Machine-learning estimates, not calculations

1. Fm-3m Pt(111) on R-3m PdCoO2(01-12): ML-r2SCAN+rVV10 interfacial work of separation 2.25 J m⁻²
2. P63/mmc TiSe(10-10) on P3121 GeO2(10-11): ML-r2SCAN+rVV10 (remark: this method failed a lab check: work of separation) interfacial work of separation 1.46 J m⁻²
3. cubic LaMg3(110) on cubic ZrMo2(110): ML-r2SCAN+rVV10 interfacial work of separation 2.95 J m⁻²
4. cubic platinum diphosphide (110) on orthorhombic neodymium scandate (100): ML-r2SCAN+rVV10 interfacial work of separation 1.45 J m⁻²
5. cubic trimolybdenum silicide (100) on tetragonal pentatantalum trisilicide (211): ML-r2SCAN+rVV10 interfacial work of separation 4.56 J m⁻²
6. Pnma Pd3B(001) on Pnma YAlO3(001): ML-r2SCAN+rVV10 (remark: this method failed a lab check: work of separation) interfacial work of separation 1.75 J m⁻²
7. Pt3Sn(111) on top of Ti-terminated 211 MAX-type Ti2AlC(0001): ML-r2SCAN+rVV10 (remark: this method has passed no lab check, and failed one on pairs that react) interfacial work of separation 5.03 J m⁻²
8. cubic indium phosphide (110) on tetragonal cadmium tin phosphide (110): ML-r2SCAN+rVV10 interfacial work of separation 1.64 J m⁻²
9. orthorhombic ditungsten carbide (101) on tetragonal Gd2BiO2(101): ML-r2SCAN+rVV10 interfacial work of separation 2.6 J m⁻²
10. tetragonal dimolybdenum nitride (001) on cubic MgAg(100): ML-r2SCAN+rVV10 interfacial work of separation 2.15 J m⁻²
11. cubic gold(111) on orthorhombic Ru4Si3(001): ML-r2SCAN+rVV10 interfacial work of separation 2.91 J m⁻²
12. P63/mmc V2AlC(0001) on Pnma SrZnO2(001): ML-r2SCAN+rVV10 (remark: this method failed a lab check: work of separation) interfacial work of separation 3.58 J m⁻²
13. lead(111) on top of fluorite-type barium fluoride (110): ML-r2SCAN+rVV10 (remark: this method failed a lab check: a work of adhesion's change between two substrates) interfacial work of separation 0.28 J m⁻²
14. P63/mmc Cr2AlC(0001) on I4/mcm Mo5Ge3(101): ML-r2SCAN+rVV10 interfacial work of separation 4.97 J m⁻²
15. rhombohedral bismuth(0001) on rhombohedral RbTbS2(10-11): ML-r2SCAN+rVV10 (remark: this method failed a lab check: work of separation) interfacial work of separation 0.25 J m⁻²
16. tetragonal FeNi(001) on cubic gallium arsenide (100): ML-r2SCAN+rVV10 (remark: this method failed a lab check: work of separation) interfacial work of separation 2.47 J m⁻²
17. I4/mcm Fe2B(001) on I23 Bi12GeO20(100): ML-r2SCAN+rVV10 (remark: this method failed a lab check: work of separation) interfacial work of separation 1.57 J m⁻²
18. monoclinic tantalum diantimonide (10-1) on monoclinic molybdenum dioxide (010): ML-r2SCAN+rVV10 interfacial work of separation 0.7 J m⁻²
19. monoclinic gadolinium tantalate (001) on tetragonal tungsten trioxide (001): ML-r2SCAN+rVV10 interfacial work of separation 0.84 J m⁻²
20. cubic neodymium monoselenide (100) on orthorhombic zirconium digermanide (010): ML-r2SCAN+rVV10 interfacial work of separation 2.01 J m⁻²
21. Pm-3m VTc(100) on Fm-3m Au(111): ML-r2SCAN+rVV10 interfacial work of separation 3.76 J m⁻²
22. Pm-3m ThRh3(110) on F-43m ZnS(100): ML-r2SCAN+rVV10 (remark: this method failed a lab check: work of separation) interfacial work of separation 2.24 J m⁻²
23. tetragonal tin(101) on tetragonal PaAs2(001): ML-r2SCAN+rVV10 interfacial work of separation 1 J m⁻²
24. hexagonal cobalt(10-10) on hexagonal LaCu2(10-11): ML-r2SCAN+rVV10 interfacial work of separation 3.32 J m⁻²